Approximate values from a learned model for possibly hypothetical materials (not first-principles results)

## amorphous SiO2/HfO2 with an oxide layer of 50% Li and 50% Tl
ML-r2SCAN results
remark: a learned potential made the glass; this method failed a lab check; the HfO2 is largely crystalline
ΔVT: -1.09 V

## AlAs(110) [F-43m]/Ta3N5(001) [Cmcm] heterointerface, fit 3
ML-r²SCAN+rVV10 with HSE06 band edges results
VBM of the film relative to the substrate: 1.2 eV

## tetragonal Lu2OCl4 (space group No. 86), O on the Lu site (OLu)
ML-HSE06 results
remark: further charges may be stable
transition level ε(+/0) measured from the VBM: 1.5 eV

## Ta2Se3(10-1) [P2_1/m]/SrZnO2(001) [Pnma]
ML-r²SCAN+rVV10 with HSE06 band edges results
remark: this method failed a lab check
φBn: 0.9 eV

## LaGaWO6 (space group P-31c)
ML-r²SCAN+U and HSE06 results
total (electronic + ionic) dielectric constant: 31

## amorphous Ge36Sb13Te35Se16
ML-r²SCAN+D3 results
remark: a learned potential made the glass
energy of formation: 0.0 eV atom⁻¹

## tetragonal Ba4In2S2Se5 (space group No. 127), In on the Ba site (InBa), growth conditions giving the lowest defect formation energy
ML-r²SCAN+rVV10 with HSE06 band edges results
remark: further charges may be stable
defect formation energy E^f for a mid-gap Fermi level: 0.8 eV

## monoclinic ZrYS6 (space group No. 6)
ML-r²SCAN+rVV10 results
bulk modulus B: 42 GPa

## tetragonal ordered MgAg2Sn0.125Ge0.875Se4 (space group No. 82)
ML-r²SCAN+rVV10 results
estimated energy band gap: 0.9 eV

## CaCd2Sb2(10-11) [P-3m1]/Ba4As2O(001) [I4/mmm] heterointerface
ML-r²SCAN+rVV10 with HSE06 band edges results
VBM of the film relative to the substrate: 0.7 eV

## amorphous Si63Ba24Sr13 oxynitride with 50% N
ML-r²SCAN+rVV10 results
remark: a learned potential made the glass
ρ: 3.9 g cm⁻³

## orthorhombic LaIr2Ga (space group No. 62), neutral Ir vacancy defect (VIr), Ir-rich regime
ML-r2SCAN results
energy of formation: 0.9 eV

## monoclinic Ca2AgBiSe4(20-1) slab (space group No. 10)
ML-r²SCAN+rVV10 results
ionisation energy: 4.7 eV

## amorphous 72Ta2O5·16Y2O3·12La2O3
ML-r²SCAN with HSE06's shift results
remark: a learned potential made the glass; this method failed a lab check
estimated Tauc bandgap Eg: 4.8 eV

## CoNi2In3 (space group Cmmm)
ML-HSE06 results
estimated energy band gap: 0.0 eV

## amorphous Si64Mg36 oxynitride with 10% N
an ML model of a learned potential results
ρ: 2.6 g cm⁻³